crystal & space group & case & functional & remark & result \\
\hline
Pmmn Ag3Sn(001) on I-42d AgAlTe2(101) & - & - & ML-r2SCAN+rVV10 with HSE06 band edges & this method failed a lab check & E$_c$ − E$_F$ at the interface 1.17 eV \\
Au1 Cu2 Pd9 & P4/mmm, tetragonal & - & ML-r²SCAN & - & electron-phonon resistivity at 300 K 9.7 μΩ-cm \\
Bi(0001)/Si-terminated Ti$_3$SiC$_2$(0001) & - & - & ML-r2SCAN+rVV10 & this method failed a lab check & ideal work of separation 0.81 J m⁻² \\
Cs2 In1 Si1 & I$\bar{4}$2m, tetragonal & - & ML-r²SCAN & - & shear modulus 5.6 GPa \\
Au1 F7 Ga4 & C2/m, monoclinic & - & ML-HSE & - & estimated band gap 1.66 eV \\
Ir1 La1 O6 Y1 & P$\bar{3}$1c, trigonal & - & ML-HSE & - & high-frequency dielectric constant 5.13 \\
ordered Hg$_{0.75}$Cd$_{0.25}$Se & I$\bar{4}$2m, tetragonal & (101) surface plane & ML-r2SCAN+rVV10 & - & E$_{surf}$ 0.36 J m⁻² \\
amorphous Al$_{0.55}$Fe$_{0.13}$B$_{0.32}$ & - & - & ML-r²SCAN & a learned potential made the glass; the modulus is about 15% above a fully relaxed glass's & E-modulus 146 GPa \\
Au(111) covered by Zr$_3$Te(110) & - & - & ML-r2SCAN+rVV10 & this method failed a lab check & ideal work of separation 3.84 J m⁻² \\
Hf2 Nb1 O1 Ti1 & P4/mmm, tetragonal & - & ML-HSE & - & estimated band gap 0.00 eV \\
C$_9$H$_{10}$N$_2$P & Fdd2, orthorhombic & - & ML-r2SCAN+rVV10 & - & ΔH$_f$ -0.01 eV per atom \\
In1 Mo2 O8 P1 & P$\bar{3}$m1, trigonal & - & ML-HSE & - & estimated band gap 3.85 eV \\